Estimated by a model fitted to DFT

{"formula": "P-3m1 SiTe2(01-11) on an I4/mmm NbGa3(001) substrate", "xc": "estimated r2SCAN+rVV10", "ideal work of separation (W_sep) [J/m2]": 1.62}
{"formula": "Fm-3m ScB12(110) on a Cmcm HfSi2(010) substrate", "xc": "estimated r2SCAN+rVV10", "ideal work of separation (W_sep) [J/m2]": 3.96}
{"formula": "P63/mmc SrCuAs(10-12) on an I-42d CdSnP2(110) substrate", "xc": "estimated r2SCAN+rVV10", "ideal work of separation (W_sep) [J/m2]": 1.31}
{"formula": "P63/mmc WSe2(0001) on I4/mmm K2HgO2(001)", "xc": "estimated r2SCAN+rVV10", "ideal work of separation (W_sep) [J/m2]": 0.26}